Calculated results with some random noise added

corundum (Al2O3), complex of Cl in place of one O atom and a missing Al atom
functional: approximate HSE06
remark: Cl_O–v_Al can rearrange into a lower defect; v_Al can rearrange into a lower defect
binding energy (positive if they attract) (between neutral defects): 9.98 eV

baddeleyite (ZrO2), Al_Zr substitution paired with C at an O site
functional: approximate HSE06
remark: the host may rearrange around Al_Zr–C_O(+5); Al_Zr–C_O(+5) may not be converged; C_O(+6) may not be converged
complex binding energy for total charge +5: 2.78 eV

monoclinic HfO2 in P21/c, Nb on the Hf sublattice and one S atom in place of a host O atom side by side
functional: approximate HSE06
remark: a level of Nb_Hf–S_O may be missing
binding energy (positive if they attract) (Nb_Hf(0) + S_O(0) → Nb_Hf–S_O(0)): 0.75 eV

4H-SiC, substitutional Sc on the Si sublattice beside Ga at a Si site
functional: approximate HSE06
neutral complex dissociation energy: 0.39 eV

Hf0.5Zr0.5O2 in hafnia's polar orthorhombic form, with Hf and Zr in alternate (001) planes, single Y atom replacing Hf as a nearest neighbour of C substituting for O
functional: approximate HSE06
binding energy (positive if they attract) (C_O(0) + Y_Hf(-1) → C_O–Y_Hf(-1)): -0.1 eV

ZB GaAs, O_As-V_As complex
functional: approximate HSE06
remark: the host may rearrange around O_As–v_As(0); O_As–v_As can rearrange into a lower defect; v_As can rearrange into a lower defect
binding energy (positive if they attract) (between neutral defects): 1.69 eV

wurtzite GaN in P63mc, Ca_Ga-Ga_i pair
functional: approximate HSE06
binding energy (positive if they attract) (Ca_Ga(-1) + Ga_i(+3) → Ca_Ga–Ga_i(+2)): 3.44 eV

β-Ga2O3, Ge on Ga's site next to interstitial O
functional: approximate HSE06
binding energy of the neutral pair: 1.09 eV

2H-AlN, nearest-neighbour pair of S on the N sublattice and the Zn_Al substitutional defect
functional: approximate HSE06
binding energy, neutral complex from neutral partners: 5.6 eV

α-quartz SiO2, B at a site normally held by Si as a nearest neighbour of Al on the Si sublattice
functional: approximate HSE06
binding energy (positive if they attract) (Fermi level at the conduction band's bottom): -1.36 eV

diamond-cubic Ge, substitutional B on the Ge site immediately neighbouring the V_Ge defect
functional: approximate HSE06
charge-conserving binding energy for B_Ge(-1) + v_Ge(-2) → B_Ge–v_Ge(-3): -0.26 eV

cubic GaP, V_Ga-V_P pair
functional: approximate HSE06
remark: the host may rearrange around v_Ga–v_P(-4); v_Ga can rearrange into a lower defect; v_P can rearrange into a lower defect
energy lowering upon pairing, v_Ga(-3) + v_P(-1) → v_Ga–v_P(-4): 0.69 eV